Please note that all values here are machine-learned estimates of the indicated method's results, not actual calculations or measurements. Some random noise has been added.

At the ML-predicted r2SCAN+rVV10 level, the work of separation for Fe(110) deposited over Mg at a coverage of 1/3 ML on Pd-ended PdCoO2(0001) (delafossite structure) (remark: this method has passed no lab check, and failed one on pairs that react) is 3.37 J/m2.
As for Ni(111) in contact with scheelite-type SrMoO4(001) across an interface containing B at a coverage of 0.43 ML (remark: this method failed a lab check: a work of adhesion's change between two substrates), the work of separation with ML-predicted r2SCAN+rVV10 comes out at 1.2 J/m2.
ML-predicted HSE06 puts the defect-pair binding energy for Zn at a site normally held by Ge as a nearest neighbour of one Ni atom in an interstitial position in SiGe, ordered as zinc blende (the real alloy is random) (remark: all defects neutral) at 1.58 eV.
For reference, the ML-predicted HSE06 pair binding energy (neutral charge states, negative if unbound) for a vacancy on the O sublattice as a nearest neighbour of Ca on the Si sublattice in α-quartz SiO2 is 6.1 eV.
The ML-predicted HSE06 result for the pair binding strength (energy by which the neutral pair lies below its separate neutral constituents) of SiGe (F-43m) with interstitial Fe sitting right next to Co at an interstitial site is about 1.2 eV.
The ML-predicted HSE06 prediction for the pair binding energy (neutral charge states, negative if unbound) of germanium with the Re-on-Ge substitution sitting right next to Re on a host lattice site is 1.7 eV.
